# Surrogate-model predictions for known or invented materials (not calculations)

We ran ML-DFT (r2SCAN) on a neutral Mn vacancy in Mn5OBr4 (space group Immm) (Mn-rich) and found that its defect formation enthalpy ΔH$_{f}$ is 0.65 eV.
When glassy Ge$_{0.7}$Ti$_{0.3}$O$_{2}$ is calculated with ML-r2SCAN+rVV10 (remark: a learned potential made the glass), the Young's modulus (Y) is 54 GPa.
We ran ML-DFT (r2SCAN) on Sc$_{5}$Al$_{3}$Ga$_{10}$Si$_{8}$Ni$_{12}$Sn$_{2}$ (space group R$\bar{3}$m) and found that its resistivity ρ at 300 K is 18.2 micro-ohm cm.
When the LaSc$_{0.5}$Al$_{0.5}$O$_{3}$/BiAlO$_{3}$ heterojunction, coherently strained to (001)-oriented LSAT is calculated with an ML model of a dielectric-dependent hybrid + SOC (remark: this method failed a lab check), the electron barrier from LaAl$_{0.5}$Sc$_{0.5}$O$_{3}$ into BiAlO$_{3}$ is -2.81 eV.